Surrogate-model predictions

Calculations on vanadium migration by the interstitial mechanism in CaF2 (space group Fm-3m) (fluorite-type, charge +2) with ML-r2SCAN meta-GGA yield a migration barrier of 2.25 eV.

Calculations on interstitial Si carrying total charge 0 in InGaAs2 (ordered zinc-blende) with estimated r2SCAN yield a rate-limiting migration barrier of 0.6 eV.

Calculations on the Sn_Si-V_Si pair [0] in SiC (3C) with ML-r2SCAN yield a diffusion barrier of 5.53 eV.

Calculations on interstitially diffusing S, q = 0 in Y2O3 (bixbyite) with surrogate r2SCAN yield a migration barrier of 1.21 eV.

With ML-predicted HSE06, we obtain for the Sc interstitial, q = +3 in Al2O3 (space group C2/m) (θ-phase) a kinetic barrier to long-range diffusion of 1.13 eV.

Calculations on interstitial La, q = +1 in BAs (zinc-blende) with surrogate r2SCAN yield a migration barrier of 2.15 eV.

With estimated r2SCAN, we obtain for mobile interstitial Ga, q = -1 in YF3 (orthorhombic) a migration barrier of 0.7 eV.

With ML-HSE06, we obtain for Nb_Sc bound to a nearest-neighbour Sc vacancy [-1] in Sc2O3 (bixbyite) a rate-limiting migration barrier of 3.36 eV.

Calculations on the S interstitial in the +2 charge state in diamond with surrogate HSE06 yield an activation energy for migration of 2.67 eV.

With ML-predicted r2SCAN, we obtain for As atom at an interstitial site in charge state -1 in rhombohedral LiTaO3 a diffusion barrier of 0.74 eV.